# Neural-network predictions for possibly hypothetical materials (not first-principles results)

CoLaSr [Pmma]
functional: ML-DFT (r2SCAN)
ρ·λ: 43.4 ×10⁻¹⁶ Ω m²

MgRaB2O5 [P21/c]
functional: ML-r²SCAN with spin–orbit coupling
r2SCAN gap with SOC: 5.02 eV

W2ScNaO8 [I-4]
functional: ML-r²SCAN shifted to the HSE06 gap
refractive index for 589 nm light polarised parallel to the c-axis: 2.07

InBiZnS4 [Imma]
functional: ML-DFT (r2SCAN)
Debye temperature TD: 261 K

Pt2OsIr4Sr4 [P6/mmm]
functional: ML-r²SCAN+rVV10
width of the hyperbolic region: 0.051 eV

Nb9Cr3Fe6Sn10C5 [Fd-3m]
functional: ML-DFT (r2SCAN)
stiffness matrix element C11: 266 GPa

NbSe2(0001) [P63/mmc] grown on GeSb2Te4(0001) [R-3m]
functional: ML-r²SCAN+rVV10
interface dipole potential: 1.01 eV

NbTiBiO6 [P-31c]
functional: ML-r²SCAN shifted to the HSE06 gap
Δn (long-wavelength limit): 0.046